# Approximate values from a learned model for known or invented materials (not first-principles results)

formula  symmetry  theory  predicted minimum direct band gap with spin-orbit coupling [eV]
Ca4HfCu2I12Cl2  P-3  ML-HSE06  2.61